Q: What does ML-r2SCAN with spin–orbit coupling give for Tl2SnS3 in P-1?
A: The conduction-band spin splitting is 0 meV.

Task: estimate the ML-r2SCAN with spin–orbit coupling result for C18H28F6O6Zn in P-1.
Answer: conduction-band spin splitting 0 meV

Task: estimate the ML-r2SCAN with spin–orbit coupling result for C21H16FN in P-1.
Answer: conduction-band spin splitting 0 meV

Q: What does ML-r2SCAN with spin–orbit coupling give for C12H18BBrN3V in P-1?
A: The conduction-band spin splitting is 0 meV.

Task: estimate the ML-r2SCAN with spin–orbit coupling result for Tl2ZnSnI4 in C2/m.
Answer: conduction-band spin splitting 0 meV

Q: What does ML-r2SCAN with spin–orbit coupling give for Rb2Sn2S3 in C2/c?
A: The conduction-band spin splitting is 0 meV.

Q: What does ML-r2SCAN with spin–orbit coupling give for Ba2Ca4Ti3Te11S in P21?
A: The conduction-band spin splitting is 0 meV.

Task: estimate the ML-r2SCAN with spin–orbit coupling result for Y2Mg7Ta2N10 in P1.
Answer: conduction-band spin splitting 0 meV

Task: estimate the ML-r2SCAN with spin–orbit coupling result for C3H12BiCl3N6S3 in Cc.
Answer: conduction-band spin splitting 57 meV

Task: estimate the ML-r2SCAN with spin–orbit coupling result for NaTlAg2Se2 in P-3m1.
Answer: conduction-band spin splitting 0 meV

Q: What does ML-r2SCAN with spin–orbit coupling give for Ca2NAt in R-3m?
A: The conduction-band spin splitting is 0 meV.

Q: What does ML-r2SCAN with spin–orbit coupling give for Tl2SiS3 in P-1?
A: The conduction-band spin splitting is 0 meV.

Q: What does ML-r2SCAN with spin–orbit coupling give for N18H12 in P21/c?
A: The conduction-band spin splitting is 0 meV.

Q: What does ML-r2SCAN with spin–orbit coupling give for TlAgMgF6 in P42nm?
A: The conduction-band spin splitting is 0 meV.

Q: What does ML-r2SCAN with spin–orbit coupling give for KNaAsH in P3m1?
A: The conduction-band spin splitting is 0 meV.

Q: What does ML-r2SCAN with spin–orbit coupling give for CdIr2O4 in Fd-3m?
A: The conduction-band spin splitting is 0 meV.